Learned estimates of DFT results for materials that may not exist (not first-principles results).

Crystal; Theory; Remark; n-type SBH [eV]
cubic CoAl (100) contact on orthorhombic AlGaN2 (010) [wurtzite (10-10)]; ML-r2SCAN+rVV10 with HSE06 band edges; this method failed a lab check; 2.04